ML estimates for possibly hypothetical materials (not simulated directly).

CoSi₂ (110)–MoSSe monolayer (S side down) interface
functional: ML-r2SCAN+rVV10
unrelaxed W_sep: 0.8 J/m2

Al₂BeO₄ (Imma)
functional: ML-HSE06
electronic part of the relative permittivity (εel): 3.0